Approximate values from a learned model for materials that may not exist (not calculations)

ML-r2SCAN run on LiLa6Y6Si5 [C2/m] finished: cohesive energy = 4.60 eV/atom
ML-r²SCAN+rVV10 run on CsNa2Ag3Sb2 [R-3m] finished: cohesive energy = 2.60 eV/atom
ML-r²SCAN+rVV10 run on BaTa16Bi6N4 [P4/mmm] finished: cohesive energy = 6.69 eV/atom
ML-r²SCAN+rVV10 run on In2Se [R-3] finished: cohesive energy = 3.05 eV/atom